These calculated values have been blurred a little, so none is exact

approximate HSE06 gives boron hopping between interstitial positions in GaN (q = +3) a migration barrier (within the (0 0 1) plane) of 1.25 eV.

approximate r2SCAN predicts that molybdenum hopping between interstitial positions in orthorhombic YF3 (space group Pnma) (q = +2, unpaired electrons: 2) has a migration barrier (along [0 1 0]) of 1.57 eV.

approximate HSE06 predicts that C migration by the vacancy mechanism in ZnO (space group P63mc) (wurtzite, on O's site, paired with a vacancy of O, charge 0) has a migration barrier (in all three dimensions) of 2.23 eV.

approximate r2SCAN gives arsenic hopping between interstitial positions in ZnTe (q = +1) a migration barrier (in all three dimensions) of 0.64 eV.